| Crystal | Space group | Theory | Spacing of the two lowest CBs [eV] |
|---|---|---|---|
| Hg10H12O4Se | No. 4 | ML-r2SCAN+rVV10 | 0.5 |
| AuSnICl4 | No. 12 | ML-r2SCAN+rVV10 | 1.3 |
| SrAl2Br6 | No. 146 | ML-r2SCAN+rVV10 | 0.5 |
| ScMgVO5 | P21/c | ML-DFT (r2SCAN) | 0.0 |
| RbBaBiBr6 | No. 163 | ML-r2SCAN+rVV10 | 0.0 |
| Cd3TeS2 | No. 43 | ML-r2SCAN+rVV10 | 1.5 |
| Mg2HgO3 | No. 69 | ML-DFT (r2SCAN) | 3.0 |
| Ba3LiHf3InSe10 | No. 2 | ML-DFT (r2SCAN) | 0.3 |